Estimates, from a fitted model

The ML-estimated lattice thermal conductivity of Al₇.₆₃Ga₀.₀₈Mn₂.₀₆YZn₁₂.₂₃ is 3.34 W/m·K (room temperature).